C7H8O9PbS (space group P213) by ML-DFT (r2SCAN) => maximum phonon wavenumber 3270 cm⁻¹
Mn2Co2Al3 intermetallic (space group I4/mmm) by ML-DFT (r2SCAN) => ε2 at 633 nm 19
calcium lanthanum tantalum nitride Ca2LaTaN4 (space group Pmn21) by ML-DFT (r2SCAN) => phonon free energy at 298 K 29 meV/atom
cadmium beryllium telluride Cd2BeTe3 (space group Pna21) by ML-DFT (r2SCAN) => r2SCAN band gap without spin-orbit coupling 1.9 eV